BaCa$_2$Pt$_2$Zn$_2$P$_4$ (P$\bar{3}$m1) by ML-r²SCAN -> estimated bandgap energy 0.00 eV